Output of a DFT surrogate for possibly hypothetical materials (not calculations)

Mo/ZnO (10-10) interface
functional: ML-r2SCAN with HSE06 band edges
remark: this method failed a lab check
n-type Schottky barrier height: -0.04 eV

PtBi2 (space group Pbca), (001) surface
functional: ML-r²SCAN
work function φ: 4.28 eV

orthorhombic KMnPO4·H2O (space group Pmn21)
functional: ML-r2SCAN+U and HSE06
ε_inf: 2.54

(01-18)-oriented rhombohedral Ti5Ga2N3 surface (space group R-3m)
functional: ML-r²SCAN
work function φ: 3.41 eV